Q: What does ML-r2SCAN give for neutral V_Cu in CaCu2SiTe4 (I-4, tetragonal) (Cu-rich)?
A: The E_f is 0.0 eV.

Q: What does ML-r²SCAN+rVV10 give for the (1-10) surface of MgZnSb2S5 (P1) (from the bulk band edges)?
A: The VBM depth below vacuum is 5.8 eV.